ML estimates for materials that may not exist (not simulated directly)

formula; space group; system; functional; valence band maximum below the vacuum level [eV]
(11-20)-oriented Br12 Co1 Sc7 surface; R-3; from the bulk band edges; ML-HSE06 hybrid DFT; 4.33
(11-20)-oriented O9 Si3 Sn1 Sr1 surface; P-6c2; from the bulk band edges; ML-HSE06 hybrid DFT; 9.08
CsTh2As3; P-3m1; (0001) surface, from the bulk band edges; ML-r2SCAN+rVV10; 1.72
ZrCO4; C2/c; (021) surface, from the bulk band edges; ML-HSE06 hybrid DFT; 8.65
(001)-oriented K2CdAl2O8·2H2O surface; P-1; from the bulk band edges; ML-HSE06 hybrid DFT; 6.05
(01-18)-oriented Cs8 F3 H5 surface; R-3m; from the bulk band edges; ML-HSE06 hybrid DFT; 3.49
(11-1)-oriented Hf1 O5 Te1 surface; Cc; from the bulk band edges; ML-r2SCAN meta-GGA; 7.48
(010)-oriented Cr15 Ge2 Rb5 S29 surface; P1; from the bulk band edges; ML-r2SCAN meta-GGA; 4.63